formula & symmetry & system & method & result \\
\hline
B₂NiSc & Pnma & (101) facet & ML-DFT-r2SCAN & surface energy σ 2.2 J/m^2 \\
bcc antimony & - & V_Sb migration, path: the easiest & ML-r2SCAN on a learned potential's paths & activation energy for migration 0.4 eV \\